Machine-learning estimates, not calculations

The lanthanum–cadmium complex (La(Hf)–Cd(Hf)) in m-HfO2 was studied in ML-hybrid DFT (HSE06), where its pair binding energy for (Cd(Hf)-La(Hf))[0] from Cd(Hf)[0] + La(Hf)[0] (energy cost of separating the pair) equals 1.1 eV.
Within estimated hybrid DFT (HSE06), a vacancy of Si next to interstitial Ni in diamond cubic Si (space group Fd-3m) is found to have a pair binding energy for (V(Si)-Ni(i))[−] from V(Si)[−] + Ni(i)[0] (energy cost of separating the pair) of 1.48 eV.
Within ML-predicted hybrid DFT (HSE06), the tin–magnesium complex (Sn(Sc)–Mg(Sc)) in cubic Sc2O3 is found to have a pair binding energy for (Mg(Sc)-Sn(Sc))[2−] from Mg(Sc)[−] + Sn(Sc)[−] (energy cost of separating the pair) of -0.09 eV.
Within estimated hybrid DFT (HSE06), the tantalum–beryllium complex (Ta(Zn)–Be(Zn)) in ZnO is found to have a pair binding energy for EF at the CBM (energy cost of separating the pair) of 0.15 eV.
The manganese–vacancy complex (Mn(i)–V(Zr)) in HfZrO4 (space group Pc, #7) (compositionally ordered alloy) was studied in surrogate hybrid DFT (HSE06), where its pair binding energy for (V(Zr)-Mn(i))[−] from V(Zr)[4−] + Mn(i)[3+] (energy cost of separating the pair) equals 5.03 eV.
Sn on Al's site next to W on La's site in rhombohedral LaAlO3 (space group R-3c) was studied in estimated hybrid DFT (HSE06), where its pair binding energy for neutral defects (energy cost of separating the pair) equals 0.64 eV.
Ga on Si's site next to Mn on C's site in 4H-SiC (space group P63mc) was studied in ML-hybrid DFT (HSE06), where its pair binding energy for (Ga(Si)-Mn(C))[2+] from Ga(Si)[−] + Mn(C)[3+] (energy cost of separating the pair) equals 2.15 eV.
Within ML-estimated hybrid DFT (HSE06), Br on As's site next to In on Ga's site in zinc-blende GaAs (space group F-43m) is found to have a pair binding energy for (Br(As)-In(Ga))[2+] from Br(As)[2+] + In(Ga)[0] (energy cost of separating the pair) of 0.09 eV.
The oxygen–potassium complex (O(i)–K(Ga)) in monoclinic Ga2O3 was studied in ML-hybrid DFT (HSE06), where its pair binding energy for (K(Ga)-O(i))[+] from K(Ga)[0] + O(i)[+] (energy cost of separating the pair) equals 1.36 eV.
The gallium–boron complex (Ga(Zr)–B(Zr)) in monoclinic ZrO2 (space group P2_1/c, #14) was studied in surrogate hybrid DFT (HSE06), where its pair binding energy for (B(Zr)-Ga(Zr))[2+] from B(Zr)[+] + Ga(Zr)[+] (energy cost of separating the pair) equals 1.47 eV.
Cd on Hf's site next to Ga on Si's site in HfSiO4 (space group I41/amd) was studied in ML-estimated hybrid DFT (HSE06), where its pair binding energy for neutral defects (energy cost of separating the pair) equals 0.52 eV.
Within ML-predicted hybrid DFT (HSE06), the nitrogen–niobium complex (N(i)–Nb(Al)) in alpha-Al2O3 (space group R-3c, #167) is found to have a pair binding energy for (Nb(Al)-N(i))[−] from Nb(Al)[0] + N(i)[−] (energy cost of separating the pair) of 1 eV.
N on O's site next to Ti on Zr's site in ZrSiO4 (space group I41/amd) was studied in ML-predicted hybrid DFT (HSE06), where its pair binding energy for (N(O)-Ti(Zr))[2−] from N(O)[−] + Ti(Zr)[−] (energy cost of separating the pair) equals -0.38 eV.
Within surrogate hybrid DFT (HSE06), the tellurium–fluorine complex (Te(N)–F(N)) in GaN is found to have a pair binding energy for (F(N)-Te(N))[+] from F(N)[0] + Te(N)[+] (energy cost of separating the pair) of 1 eV.
Within ML-hybrid DFT (HSE06), the oxygen–magnesium complex (O(S)–Mg(Mo)) in 2H-MoS2 is found to have a pair binding energy for (Mg(Mo)-O(S))[3−] from Mg(Mo)[3−] + O(S)[0] (energy cost of separating the pair) of 0.49 eV.
The titanium–nitrogen complex (Ti(Sn)–N(O)) in romarchite (SnO) was studied in ML-hybrid DFT (HSE06), where its pair binding energy for EF at the VBM (energy cost of separating the pair) equals 0.21 eV.
Within ML-hybrid DFT (HSE06), the fluorine–calcium complex (F(O)–Ca(La)) in hexagonal La2O3 (space group P-3m1, #164) is found to have a pair binding energy for neutral defects (energy cost of separating the pair) of 4.69 eV.
C on O's site next to P on O's site in alpha-quartz SiO2 (space group P3221) was studied in surrogate hybrid DFT (HSE06), where its pair binding energy for (C(O)-P(O))[2+] from C(O)[+] + P(O)[+] (energy cost of separating the pair) equals 3.39 eV.
Within ML-estimated hybrid DFT (HSE06), the tin–calcium complex (Sn(Ga)–Ca(Ga)) in InGaZnO4 (space group P2/m, #10) (compositionally ordered alloy) is found to have a pair binding energy for EF at the CBM (energy cost of separating the pair) of 0.41 eV.
Within ML-estimated hybrid DFT (HSE06), the zinc–phosphorus complex (Zn(Mg)–P(Mg)) in MgO is found to have a pair binding energy for EF at midgap (energy cost of separating the pair) of 0.41 eV.
The carbon–vacancy complex (C(i)–V(Y)) in C-type Y2O3 was studied in ML-estimated hybrid DFT (HSE06), where its pair binding energy for (V(Y)-C(i))[−] from V(Y)[3−] + C(i)[2+] (energy cost of separating the pair) equals 4.44 eV.
Within surrogate hybrid DFT (HSE06), the potassium–manganese complex (K(i)–Mn(Si)) in beta-Si3N4 (space group P6_3/m, #176) is found to have a pair binding energy for (Mn(Si)-K(i))[0] from Mn(Si)[−] + K(i)[+] (energy cost of separating the pair) of 1.12 eV.
Within estimated hybrid DFT (HSE06), B on C's site next to Pd on C's site in C (space group Fd-3m) is found to have a pair binding energy for (B(C)-Pd(C))[3−] from B(C)[−] + Pd(C)[2−] (energy cost of separating the pair) of -1.78 eV.
Mo on Ge's site next to interstitial Fe in rutile GeO2 (space group P42/mnm) was studied in estimated hybrid DFT (HSE06), where its pair binding energy for (Mo(Ge)-Fe(i))[5+] from Mo(Ge)[2+] + Fe(i)[3+] (energy cost of separating the pair) equals -2.08 eV.